Machine-learning estimates, not calculations

monoclinic hafnium oxide, defect pair of scandium incorporated on the hafnium sublattice and a vanadium interstitial by ML-HSE06 → E_b (positive if bound) for Sc_Hf⁻ + vanadium_i²⁺ -> (Sc_Hf-vanadium_i)⁺ 0.85 eV